compound	symmetry	case	functional	remark	formation energy with the Fermi level at midgap [eV]
Bi2Se2S	R-3m	fluorine incorporated on the sulfur sublattice, in the growth environment that most promotes this defect	ML-r2SCAN+rVV10 with HSE06 band edges	further charges may be stable	0.35